Task: estimate the ML-r2SCAN+SOC result for MoSbO2I (space group Cmcm, orthorhombic).
Answer: conduction-band spin splitting 0.0 meV

Task: estimate the ML-r2SCAN+rVV10 result for YPSe4 (space group C2/c, monoclinic).
Answer: estimated smallest direct gap 1.43 eV

Q: What does ML-PBEsol+U give for CrF3 (space group R-3c)?
A: The refraction index is 1.70.

Q: What does ML-DFT-r2SCAN give for Ba2Ag3AuGa4 (space group P63mc, hexagonal)?
A: The ε_2^inter(0.5 eV) is 75.